Surrogate-model predictions

ML-predicted r2SCAN+rVV10 run on Fd-3m MgCu2(110) on Pa-3 MgTe2(110) (remark: this method failed a lab check: work of separation) finished: W_sep = 1.91 J/m^2
ML-predicted r2SCAN+rVV10 run on orthorhombic SrSi6N8 (100) deposited on tetragonal ThOTe (001) finished: W_sep = 0.47 J/m^2
ML-predicted r2SCAN+rVV10 run on P6222 TaGe2(0001) on P4/mbm Ta3B2(110) finished: W_sep = 4.47 J/m^2
ML-predicted r2SCAN+rVV10 run on C2/c Cu6Sn5(001) on I4/mmm In(001) finished: W_sep = 1.59 J/m^2
ML-predicted r2SCAN+rVV10 run on film of NiAl (110) on KCl (001) (rock salt structure) (remark: this method failed a lab check: a work of adhesion's change between two substrates) finished: W_sep = 0.34 J/m^2
ML-predicted r2SCAN+rVV10 run on cubic Laves phase LuIr2 (100) deposited on tetragonal Ca4Sb2O (001) (remark: this method failed a lab check: work of separation) finished: W_sep = 1.79 J/m^2
ML-predicted r2SCAN+rVV10 run on rock-salt NbN (100) deposited on cubic CaSe (100) (remark: this method failed a lab check: work of separation) finished: W_sep = 0.68 J/m^2
ML-predicted r2SCAN+rVV10 run on Im-3m Li(100) on P4/nmm HfSiS(001) finished: W_sep = 1.13 J/m^2